Surrogate-model predictions

compound; symmetry; case; functional; result
α-quartz SiO2; -; B on the Si sublattice next to As substituting for Si; surrogate HSE06; binding energy (positive if they attract) (As_Si(+1) + B_Si(0) → As_Si–B_Si(+1)) 0.28 eV
wurtzite GaN; P63mc; complex of substitutional Cd on the Ga sublattice and a Cl_i interstitial; ML-predicted HSE06; E_B (neutral) 2.78 eV
w-AlN; -; N at an interstitial site directly beside substitutional Nb on the Al site; ML-HSE06; charge-conserving binding energy for Nb_Al(+2) + N_i(-1) → Nb_Al–N_i(+1) 2.61 eV
c-Si; -; interstitial O directly beside a single Na interstitial; estimated HSE06; binding energy (positive if they attract) (Fermi level at mid-gap) 0.35 eV